formula & space group & system & functional & remark & result \\
\hline
tetragonal BAsO4(100)/cubic CaTe(100) heterostructure & - & - & ML-r²SCAN+rVV10 with HSE06 band edges & - & valence band offset (BAsO4 relative to CaTe) -6.1 eV \\
NiMnY2O6 & P21/c & - & ML-GW (G0W0 from r²SCAN) & - & estimated band gap 2.7 eV \\
Tl2PbHfSe4(10-2) slab & C2/c & - & ML-r²SCAN+rVV10 & - & IP 4.7 eV \\
Li2Ca2Cu3Zn12(01-15) slab & R-3m & - & ML-r2SCAN & - & surface energy γ 1.1 J/m2 \\
LaGaTeO6(101) slab & Pna21 & - & ML-r2SCAN & - & IP 6.3 eV \\
Ti3Si17Ag6Ir7 & P-3 & - & ML-r2SCAN & - & elastic shear modulus 63 GPa \\
RaCd(SeO4)2 & R-3 & - & ML-r2SCAN & - & hole effective mass m_h* 4 mₑ \\
BL NbOF3 & - & - & ML-r²SCAN+rVV10 & this method failed a lab check & reversible work of separation per unit interface area 0.34 J/m2 \\
La3SbS6 & Cmc21 & Vac_Sb, at the defect's most favorable μ limit & ML-r²SCAN+rVV10 with HSE06 band edges & further charges may be stable & formation energy for E_F in the middle of the band gap 1.1 eV \\
Li2LaTlS4 & I-42m & - & ML-HSE06 & - & estimated band gap 2.6 eV \\
amorphous Sb17Al7Se76 & - & - & ML-r²SCAN with HSE06's shift & a learned potential made the glass; this method failed a lab check & estimated E_g (Tauc) 1.3 eV \\
germanium(IV) sulfide & P42/nmc & N_S, at the defect's most favorable μ limit & ML-r²SCAN+rVV10 with HSE06 band edges & further charges may be stable & formation energy for E_F in the middle of the band gap 2.6 eV \\
ZnS/ZnMgSe (68.75% Zn), (001) orientation, at the in-plane lattice constant of GaP & - & - & ML-HSE06 + spin-orbit coupling & this method failed a lab check & valence band offset (ZnS relative to Zn0.6875Mg0.3125Se) -0.6 eV \\
RuTaO5 & Cc & Li_Ru & ML-DD-RSH-CAM & further charges may be stable & ε(0/-1) − E_v 1.3 eV \\
monoclinic V2O5(001) covered by orthorhombic SrRuO3(010) & - & - & ML-r²SCAN+rVV10 with HSE06 band edges & this method failed a lab check & Φ_Bn 0.3 eV \\
crystalline Hf3NbN4 on amorphous Al2O3 & - & - & ML-r2SCAN & a learned potential made the glass; this method failed a lab check & Φ_m,eff 5.0 eV \\